Machine-learning estimates, not calculations

[estimated r2SCAN+rVV10] orthorhombic ZrPtGe(001)/monoclinic Y2Si2O7(110) (remark: this method failed a lab check: work of separation): work of separation = 1.23 J/m²
[estimated r2SCAN+rVV10] F-43m DyNiSb(100) on I4/mmm Sr2TiO4(001): work of separation = 1.26 J/m²
[estimated r2SCAN+rVV10] Fm-3m Co2FeAl(110) on I-42d AgAlS2(103) (remark: this method failed a lab check: work of separation): work of separation = 1.76 J/m²
[estimated r2SCAN+rVV10] antiperovskite Ti3AlN(110)/cubic ScPt3(100): work of separation = 5.07 J/m²
[estimated r2SCAN+rVV10] orthorhombic YGe(111)/orthorhombic PtGe(101): work of separation = 2.41 J/m²
[estimated r2SCAN+rVV10] orthorhombic SrNbO3(010)/cubic ZnGa2O4(100) (remark: this method failed a lab check: work of separation): work of separation = 3.29 J/m²
[estimated r2SCAN+rVV10] orthorhombic PtGe(011)/rhombohedral Ba2NF(0001) (remark: this method failed a lab check: work of separation): work of separation = 0.85 J/m²
[estimated r2SCAN+rVV10] La(001) deposited on GaPO4(01−12) (berlinite type) (remark: this method failed a lab check: a work of adhesion's change between two substrates): work of separation = 2.24 J/m²
[estimated r2SCAN+rVV10] α-Pt2Si(100)/tetragonal Sr4As2O(001) (remark: this method failed a lab check: work of separation): work of separation = 1.46 J/m²
[estimated r2SCAN+rVV10] Pm-3m CsBr(110) on F-43m GaP(110): work of separation = 0.25 J/m²
[estimated r2SCAN+rVV10] Ba(110) on Na2O(111) (antifluorite structure) (remark: this method failed a lab check: a work of adhesion's change between two substrates): work of separation = 0.42 J/m²
[estimated r2SCAN+rVV10] P-3m1 Rb2PtC2(10-10) on R-3m Bi2GeTe4(0001): work of separation = 0.35 J/m²
[estimated r2SCAN+rVV10] Pb(111) deposited on YVO4(110) (zircon type) (remark: this method failed a lab check: a work of adhesion's change between two substrates): work of separation = 0.45 J/m²
[estimated r2SCAN+rVV10] cubic ScAl3(100)/MoSi2-type TaNi2(112): work of separation = 4.61 J/m²
[estimated r2SCAN+rVV10] tetragonal ThOTe(001)/tetragonal MgF2(100): work of separation = 0.2 J/m²
[estimated r2SCAN+rVV10] Al(001) deposited on CoSi2(111) (fluorite type) (remark: this method has passed no lab check, and failed one on pairs that react): work of separation = 2.39 J/m²
[estimated r2SCAN+rVV10] orthorhombic Pd3Te2(010)/tetragonal AgLaOS(102) (remark: this method failed a lab check: work of separation): work of separation = 1.05 J/m²
[estimated r2SCAN+rVV10] D0a TaNi3(100)/cementite-type Cr3C(001): work of separation = 5.13 J/m²
[estimated r2SCAN+rVV10] hexagonal Hf5Si3(10-11)/hexagonal Sc5Ge3(10-10): work of separation = 2.92 J/m²
[estimated r2SCAN+rVV10] perovskite GdScO3(110)/rhombohedral ZnSnF6(01-12): work of separation = 1.51 J/m²
[estimated r2SCAN+rVV10] Ir(001) deposited on Ta2C(0001) (anti-CdI2 type) (remark: this method has passed no lab check, and failed one on pairs that react): work of separation = 7.35 J/m²
[estimated r2SCAN+rVV10] cubic CsCl(110)/tetragonal AlInAs2(100) [zincblende (110)]: work of separation = 0.37 J/m²
[estimated r2SCAN+rVV10] bcc Ta(100)/cubic Sc2O3(100) (remark: this method failed a lab check: work of separation): work of separation = 1.54 J/m²
[estimated r2SCAN+rVV10] tetragonal TaP(101)/trigonal Co2AlSi2(0001): work of separation = 2.69 J/m²